A fitted model's guesses for possibly hypothetical materials (not first-principles results).

Interstitial magnesium diffusion in cubic Mg6ReO8 (magnesium rhenium oxide) [Fm-3m] (ion charge: 2, path: the easiest) was studied in ML-r2SCAN on a learned potential's paths, where its activation barrier for hopping equals 2.0 eV.
Interstitial tin diffusion in orthorhombic Al2SnO4 (aluminum tin oxide) [Ama2] (ion charge: 3, path: the easiest) was studied in ML-r2SCAN on a learned potential's paths, where its activation barrier for hopping equals 0.6 eV.
S migration by the vacancy mechanism in Sc9AlGa2S18 [P-1] (charge: -2, path: the easiest) was studied in ML-HSE06 on a learned potential's paths, where its activation barrier for hopping equals 1.6 eV.
Within ML-r2SCAN on a learned potential's paths, oxygen vacancy diffusion in cubic Ac2O3 (actinium oxide) [Ia-3] (ion charge: -2, path: the easiest) is found to have an activation barrier for hopping of 0.8 eV.
Rhodium vacancy diffusion in monoclinic Cr-Rh-Zn compound Cr2Rh8Zn [C2/m] (path: the easiest) was studied in ML-r2SCAN on a learned potential's paths, where its activation barrier for hopping equals 1.5 eV.
Within ML-r2SCAN on a learned potential's paths, cobalt vacancy diffusion in orthorhombic Hf-Mo-Co-Mg compound HfMoCo2Mg [Amm2] (path: the easiest) is found to have an activation barrier for hopping of 1.4 eV.
Within ML-r2SCAN on a learned potential's paths, interstitial selenium diffusion in cubic BeSe (beryllium selenide) [F-43m] (path: the easiest) is found to have an activation barrier for hopping of 0.3 eV.
Within ML-HSE06 on a learned potential's paths, O migration by the vacancy mechanism in CaMoO4 [P2/c] (charge: -2, path: the easiest) is found to have an activation barrier for hopping of 0.7 eV.
Magnesium vacancy diffusion in tetragonal Mg2MnO4 (magnesium manganese oxide) [I4_1/acd] (ion charge: 2, path: the easiest) was studied in ML-r2SCAN+U on a learned potential's paths, where its activation barrier for hopping equals 0.9 eV.
Within ML-HSE06 on a learned potential's paths, tellurium vacancy diffusion in monoclinic Bi2Te3 (bismuth telluride) [P2/m] (ion charge: -2, path: the easiest) is found to have an activation barrier for hopping of 1.0 eV.
Barium vacancy diffusion in monoclinic BaPa(PO4)2 [C2/m] (ion charge: 2, path: the easiest) was studied in ML-HSE06 on a learned potential's paths, where its activation barrier for hopping equals 1.8 eV.
Bismuth vacancy diffusion in cubic Mn-Cr-Bi compound Mn3Cr3Bi [Fd-3m] (path: the easiest) was studied in ML-r2SCAN on a learned potential's paths, where its activation barrier for hopping equals 1.2 eV.